Cu1 O8 P2 Zn2 in P1̄, triclinic was studied in ML-DFT (r2SCAN) (remark: without LO-TO splitting), where its highest Γ-point phonon frequency equals 1124 cm⁻¹.
Ba4GeSe5 in I4 was studied in ML-r2SCAN+rVV10 (remark: without LO-TO splitting), where its highest Γ-point phonon frequency equals 167 cm⁻¹.
Ag1 Mn2 S4 Y1 in I4̄2m, tetragonal was studied in ML-r2SCAN+rVV10 (remark: without LO-TO splitting), where its highest Γ-point phonon frequency equals 323 cm⁻¹.
Li2 Na1 S8 Tl1 Y4 in P2₁/c, monoclinic was studied in ML-r2SCAN+rVV10 (remark: without LO-TO splitting), where its highest Γ-point phonon frequency equals 377 cm⁻¹.
Li2 Mg1 O2 in P3̄m1, trigonal was studied in ML-r2SCANh (remark: without LO-TO splitting), where its highest Γ-point phonon frequency equals 623 cm⁻¹.
P11 Si6 Sm3 in P4bm, tetragonal was studied in ML-DFT (r2SCAN) (remark: without LO-TO splitting), where its highest Γ-point phonon frequency equals 552 cm⁻¹.
Ba1 Mg3 O14 V4 in P2₁/c, monoclinic was studied in ML-r2SCAN+U (remark: without LO-TO splitting), where its highest Γ-point phonon frequency equals 988 cm⁻¹.
MnZrCl₆·5H₂O in C2, monoclinic was studied in ML-PBEsol+U (remark: without LO-TO splitting), where its highest Γ-point phonon frequency equals 3681 cm⁻¹.
Fe2 Mg1 Mo2 Ni1 O8 in C2/m, monoclinic was studied in ML-r2SCAN+U (remark: without LO-TO splitting), where its highest Γ-point phonon frequency equals 686 cm⁻¹.
Within ML-DFT (r2SCAN), BaRh4S8 in C2/m (remark: without LO-TO splitting) is found to have a highest Γ-point phonon frequency of 430 cm⁻¹.
Ba1 Cs2 O7 V2 in R3̄m, rhombohedral was studied in ML-DFT (r2SCAN) (remark: without LO-TO splitting), where its highest Γ-point phonon frequency equals 930 cm⁻¹.
Ag3HgVO4 in P1 was studied in ML-DFT (r2SCAN) (remark: without LO-TO splitting), where its highest Γ-point phonon frequency equals 840 cm⁻¹.
Within ML-DFT (r2SCAN), Al4Zn6Ag5BO16 in I-4 (remark: without LO-TO splitting) is found to have a highest Γ-point phonon frequency of 886 cm⁻¹.
Ge1 O3 Sc1 in P3̄1m, trigonal was studied in ML-r2SCANh (remark: without LO-TO splitting), where its highest Γ-point phonon frequency equals 764 cm⁻¹.
Au1 Cr1 S4 Sn1 in Imma, orthorhombic was studied in ML-DFT (r2SCAN) (remark: without LO-TO splitting), where its highest Γ-point phonon frequency equals 369 cm⁻¹.
Within ML-DFT (r2SCAN), Ba4 Cu1 La8 S20 Zn3 in P2₁/m, monoclinic (remark: without LO-TO splitting) is found to have a highest Γ-point phonon frequency of 359 cm⁻¹.
Within ML-r2SCANh, Na2U2O7 in Cmc21 (remark: without LO-TO splitting) is found to have a highest Γ-point phonon frequency of 840 cm⁻¹.
Be2ZnHgO4 in P1 was studied in ML-HSEsol (remark: without LO-TO splitting), where its highest Γ-point phonon frequency equals 799 cm⁻¹.
MgHgS2 in P3m1 was studied in ML-DFT (r2SCAN) (remark: without LO-TO splitting), where its highest Γ-point phonon frequency equals 332 cm⁻¹.
Al2 Hg1 S4 in R3̄m, rhombohedral was studied in ML-r2SCAN+rVV10 (remark: without LO-TO splitting), where its highest Γ-point phonon frequency equals 533 cm⁻¹.
Within ML-r2SCAN+rVV10, Ca1 Cd1 Hf1 S4 in P4₁22, tetragonal (remark: without LO-TO splitting) is found to have a highest Γ-point phonon frequency of 369 cm⁻¹.
Sn2Si2O7 in P-1 was studied in ML-DFT (r2SCAN) (remark: without LO-TO splitting), where its highest Γ-point phonon frequency equals 1106 cm⁻¹.
Within ML-r2SCAN+rVV10, Ag2 C1 Se1 in P3̄m1, trigonal (remark: without LO-TO splitting) is found to have a highest Γ-point phonon frequency of 1175 cm⁻¹.
Co1 K1 Mn2 O6 in P1̄, triclinic was studied in ML-r2SCAN+U (remark: without LO-TO splitting), where its highest Γ-point phonon frequency equals 669 cm⁻¹.